Estimated by a model fitted to DFT

When the C–Zn complex (C_O–Zn_Zr) in baddeleyite (zirconium oxide) is calculated with ML-estimated DFT-HSE06, the E_bind (energy released on pairing) for neutral defects is 5.88 eV.